Estimated by a model fitted to DFT

AlInN2(110) (Pmc21) [wurtzite (10-10)] on a Sr4P2O(110) (I4/mmm) substrate; ML-r2SCAN+rVV10; work of separation 1.18 J/m²
SiO2(110) (rutile type) covered by Nb(110); ML-r2SCAN+rVV10 (remark: this method failed a lab check: a work of adhesion's change between two substrates); work of separation 1.76 J/m²
ZrW2(111) (Fd-3m) on a PdSb2(100) (Pa-3) substrate; ML-r2SCAN+rVV10; work of separation 3.38 J/m²
GeO2(100) (rutile type) covered by RuAl(110); ML-r2SCAN+rVV10 (remark: this method failed a lab check: a work of adhesion's change between two substrates); work of separation 1.86 J/m²
SmRh(111) (Pm-3m) on a Sr(10-10) (P63/mmc) substrate; ML-r2SCAN+rVV10; work of separation 2.01 J/m²
NdB6(111) (Pm-3m) on a CaPdF6(11-20) (R-3) substrate; ML-r2SCAN+rVV10 (remark: this method failed a lab check: work of separation); work of separation 2.69 J/m²
Pnma LaYO3(110) on F-43m TiNiSn(110); ML-r2SCAN+rVV10; work of separation 1.61 J/m²
Au(110) (Fm-3m) on a Ni3P(100) (I-4) substrate; ML-r2SCAN+rVV10; work of separation 2.55 J/m²
Yb(110) (Fm-3m) on a TiO2(101) (I41/amd) substrate; ML-r2SCAN+rVV10 (remark: this method failed a lab check: work of separation); work of separation 1.98 J/m²
RuO2(110) (P42/mnm) on an AlB2(10-12) (P6/mmm) substrate; ML-r2SCAN+rVV10; work of separation 4.22 J/m²
RuAl(100) (Pm-3m) on a BaHfN2(001) (P4/nmm) substrate; ML-r2SCAN+rVV10 (remark: this method failed a lab check: work of separation); work of separation 2.01 J/m²
RbF(100) (Fm-3m) on a RbCl(110) (Fm-3m) substrate; ML-r2SCAN+rVV10; work of separation 0.24 J/m²
TmAu(111) (Pm-3m) on a Fe(110) (Im-3m) substrate; ML-r2SCAN+rVV10; work of separation 3.08 J/m²
P-3m1 Co2AlSi2(0001) on R-3m YOF(01-12); ML-r2SCAN+rVV10 (remark: this method failed a lab check: work of separation); work of separation 1.44 J/m²
Ti2InN(0001) (P63/mmc) on an Y3Ge4(001) (Cmcm) substrate; ML-r2SCAN+rVV10; work of separation 3.48 J/m²
I41/amd TiO2(101) on P21/m PbTi3O7(100); ML-r2SCAN+rVV10; work of separation 1.2 J/m²
Zr5Te6(11-20) (P-3m1) on a ZrTe2(0001) (P-3m1) substrate; ML-r2SCAN+rVV10; work of separation 0.69 J/m²
TiAlN2(001) (P4/mmm) [rock salt (100)] on a Sn(101) (I41/amd) substrate; ML-r2SCAN+rVV10; work of separation 1.44 J/m²
Ir(100) (Fm-3m) on an InGaSb2(100) (P-4m2) [zincblende (110)] substrate; ML-r2SCAN+rVV10 (remark: this method failed a lab check: work of separation); work of separation 3.28 J/m²
Fm-3m Ir(110) on Fd-3m LuRh2(100); ML-r2SCAN+rVV10; work of separation 4.98 J/m²
Lu(10-11) (P63/mmc) on a SiC2N4(100) (Pn-3m) substrate; ML-r2SCAN+rVV10 (remark: this method failed a lab check: work of separation); work of separation 2.66 J/m²
P-3m1 MgBe2N2(10-11) on Amm2 BaTiO3(010); ML-r2SCAN+rVV10; work of separation 0.8 J/m²
Ag(111) (Fm-3m) on a Ta3AlC2(0001) (P63/mmc) substrate; ML-r2SCAN+rVV10; work of separation 3.19 J/m²
Ca2Ge(001) (Pnma) on an AgScSe2(10-12) (P-3m1) substrate; ML-r2SCAN+rVV10; work of separation 1.2 J/m²